Machine-learning estimates, not calculations

When Cl migration by the interstitial mechanism in Ge (Fd-3m) (diamond-cubic, charge -1) is calculated with ML-HSE, the migration barrier is 1.24 eV.

When the C_Ga–Si_N center in wurtzite gallium nitride (P63mc) is calculated with ML-estimated HSE, the binding energy (C_Ga[+] + Si_N[3+] -> (C_Ga-Si_N)[4+], positive means attraction) is 2.58 eV.

When the Fe_Al–Si_O center in α-alumina is calculated with ML-estimated HSE (remark: shallow levels aren't counted), the (3−/4−) thermodynamic transition level above the valence band edge is 8.01 eV.

When Cr migration by the interstitial mechanism in HfZrO4 (Pc) (ordered ferroelectric, charge +1) is calculated with estimated r²SCAN, the migration barrier is 2.26 eV.

When Au migration by the interstitial mechanism in WSe2 (P63/mmc) (bulk 2H, charge +1) is calculated with ML-predicted r²SCAN, the migration barrier is 0.71 eV.

We ran surrogate r²SCAN on migration of the Sb_Zr–V_Zr pair in tetragonal zirconia (charge state -3) and found that its migration barrier is 3.18 eV.

We ran ML-HSE on the Se_S–V_Zn center in zinc blende ZnS (remark: shallow levels aren't counted) and found that its (−/2−) thermodynamic transition level above the valence band edge is 1.43 eV.

We ran surrogate HSE on interstitial C diffusion in garnet YAG (charge state +4) and found that its migration barrier is 1.47 eV.